Machine-learning estimates, not calculations

Within ML-estimated r2SCAN+rVV10, F-43m BN(100) on P42/nmc HfO2(100) is found to have an ideal work of separation (W_sep) of 3.77 J/m^2. Within ML-estimated r2SCAN+rVV10, Pm-3m YPd3(111) grown on Im-3m Na(110) is found to have an ideal work of separation (W_sep) of 1.4 J/m^2. P42/n Zr3Ge(100) grown on P4/nmm InBi(001) was studied in ML-estimated r2SCAN+rVV10, where its ideal work of separation (W_sep) equals 2.12 J/m^2. Within ML-estimated r2SCAN+rVV10, Pnma TiB(101) grown on Pm-3m BaZrO3(100) (remark: this method failed a lab check: work of separation) is found to have an ideal work of separation (W_sep) of 2.31 J/m^2. Pm-3m HfRu(110) grown on I4/mmm ZrAl3(001) was studied in ML-estimated r2SCAN+rVV10, where its ideal work of separation (W_sep) equals 3.57 J/m^2. Pm-3m VIr3(100) grown on Pm-3m TbMg(111) was studied in ML-estimated r2SCAN+rVV10, where its ideal work of separation (W_sep) equals 4.19 J/m^2. Within ML-estimated r2SCAN+rVV10, Fm-3m SnF3(110) grown on Fm-3m NaI(110) is found to have an ideal work of separation (W_sep) of 0.26 J/m^2. Within ML-estimated r2SCAN+rVV10, Pm-3m VIr3(110) on P-31m BaSb2O6(10-11) (remark: this method failed a lab check: work of separation) is found to have an ideal work of separation (W_sep) of 2.54 J/m^2. I4/mmm In(101) grown on Im-3m Na(100) was studied in ML-estimated r2SCAN+rVV10, where its ideal work of separation (W_sep) equals 0.84 J/m^2. P-3m1 Co2AlSi2(0001) grown on P63/mmc Er(10-10) was studied in ML-estimated r2SCAN+rVV10, where its ideal work of separation (W_sep) equals 3.61 J/m^2. Within ML-estimated r2SCAN+rVV10, P4/nmm SrHCl(001) grown on P4/nmm AgLaOS(001) is found to have an ideal work of separation (W_sep) of 0.51 J/m^2. Pnma PtGe(011) grown on Pnma IrGe(011) was studied in ML-estimated r2SCAN+rVV10, where its ideal work of separation (W_sep) equals 3.13 J/m^2.